ML estimates for possibly hypothetical materials

When DyNi4Ge2 [P42/mnm] is calculated with ML-r2SCAN, the mean sound velocity vm is 2.93 km s⁻¹. We ran ML-r2SCAN on La8Ce16Si6Ge3 [C2/m] and found that its mean sound velocity vm is 2.24 km s⁻¹. We ran ML-r2SCAN on NiPd3O6 [Cmmm] and found that its mean sound velocity vm is 3.38 km s⁻¹. When Rh2Ni3Ga [P63/mmc] is calculated with ML-r2SCAN, the mean sound velocity vm is 3.31 km s⁻¹. When YMn6Sn2Ge4 [P6/mmm] is calculated with ML-r2SCAN, the mean sound velocity vm is 3.39 km s⁻¹. When CsCr(NH3)6(ClO4)2Cl2 [R-3] is calculated with ML-r2SCAN+U+rVV10, the mean sound velocity vm is 2.12 km s⁻¹. When LaY7Ni4F32 [Cm] is calculated with ML-r2SCAN+U, the mean sound velocity vm is 3.33 km s⁻¹. When Mn2RaInN [P4/mmm] is calculated with ML-r2SCAN, the mean sound velocity vm is 2.63 km s⁻¹. When Mn9CO2 [Pmm2] is calculated with ML-r2SCAN, the mean sound velocity vm is 3.56 km s⁻¹. We ran ML-r2SCAN on HfMnScPd [P4mm] and found that its mean sound velocity vm is 2.77 km s⁻¹. We ran ML-r2SCAN on BaTiV3Co2Pd3 [P4/mmm] and found that its mean sound velocity vm is 2.63 km s⁻¹. We ran ML-r2SCAN+rVV10 on BiInTe2 [R-3m] and found that its mean sound velocity vm is 2.06 km s⁻¹. When Ga8Co5Cu3Ir2 [Cm] is calculated with ML-r2SCAN, the mean sound velocity vm is 2.88 km s⁻¹. When GaInCuZn [Pma2] is calculated with ML-r2SCAN, the mean sound velocity vm is 2.26 km s⁻¹. We ran ML-r2SCAN on Ba2Ag4GeBi3 [P-4m2] and found that its mean sound velocity vm is 1.57 km s⁻¹. We ran ML-r2SCAN on BaSc2Ge6 [P6/mmm] and found that its mean sound velocity vm is 2.09 km s⁻¹. When CaZrCo4Si4 [P4/mmm] is calculated with ML-r2SCAN, the mean sound velocity vm is 4.74 km s⁻¹. When ZrKrF5 [R-3c] is calculated with ML-r2SCAN, the mean sound velocity vm is 2.57 km s⁻¹. When ordered SrI1.5Br0.5 [C2/m] is calculated with ML-r2SCAN+rVV10, the mean sound velocity vm is 1.43 km s⁻¹. When Ti3PtZn [Cmcm] is calculated with ML-r2SCAN, the mean sound velocity vm is 2.88 km s⁻¹. We ran ML-r2SCAN on ThIrMg4Sr2 [P4/mmm] and found that its mean sound velocity vm is 2.22 km s⁻¹. When FeAlGe2 [P4/nmm] is calculated with ML-r2SCAN, the mean sound velocity vm is 3.33 km s⁻¹. We ran ML-r2SCAN+rVV10 on Tb5ZnTe4 [C2/m] and found that its mean sound velocity vm is 2.31 km s⁻¹. When Sr6ZrO [P-31m] is calculated with ML-r2SCAN+rVV10, the mean sound velocity vm is 1.96 km s⁻¹. When YScPd4Pt8 [Pnma] is calculated with ML-r2SCAN, the mean sound velocity vm is 2.31 km s⁻¹. We ran ML-r2SCAN on Sr6TaCu4Ge10 [P2/m] and found that its mean sound velocity vm is 2.81 km s⁻¹. We ran ML-r2SCAN on Mg9Fe3BiO5 [Pm-3m] and found that its mean sound velocity vm is 3.98 km s⁻¹. We ran ML-r2SCAN on Ta3Mg [Pna21] and found that its mean sound velocity vm is 2.29 km s⁻¹. When Mg14LiFeO16 [Pmmm] is calculated with ML-r2SCAN+U, the mean sound velocity vm is 6.54 km s⁻¹. When B14H16S2 [P21/c] is calculated with ML-r2SCAN+rVV10, the mean sound velocity vm is 2.16 km s⁻¹. When Y6C2PSe3 [C2/m] is calculated with ML-r2SCAN, the mean sound velocity vm is 3.93 km s⁻¹. We ran ML-r2SCAN+rVV10 on Ca2Se2S5 [P-1] and found that its mean sound velocity vm is 2.41 km s⁻¹.